Estimates, from a fitted model

Columns: ML-estimated formation enthalpy [eV/atom]; ML-estimated Debye temperature [K]; ML-estimated volume per atom [Å³/atom]
AgH7Sr3 -0.44 360 13.97
Sr3Eu3SiP3O13 -3.23 390 14.46
CrCo2 0.05 560 11.12
Eu2WO5 -3.01 330 14.47
BiIr0.5Ru0.5O4 -1.11 340 12.55
NaPrTl2F6 -2.97 210 17.41
CaCuPtPbF10 -2.35 260 13.76
VNi9O7 -1.08 440 10.02
neodymium pyrogermanate (Nd2Ge2O7) -2.90 430 13.26
Cs3RhBr6 -1.50 110 37.8
ZnAs4 -0.13 270 22.2
Er2Si3Rh6 -1.04 370 15.39
Ce4PdPb -0.61 150 30.4
NaP2 -0.40 320 22.2
Ca4HfN4 -1.32 430 16.73
CsH2F3 -2.17 170 16.40